Surrogate-model predictions

At the estimated r²SCAN+rVV10 level, Fm-3m LaS(100) on Fm-3m BaF2(110) (remark: this method failed a lab check: work of separation) shows a work of separation of 0.95 J/m2.